Estimates, from a fitted model

Answer: the room-temperature ML-estimated heat of formation of CsBrF4 (space group I4/mcm) is -1.68 eV/atom.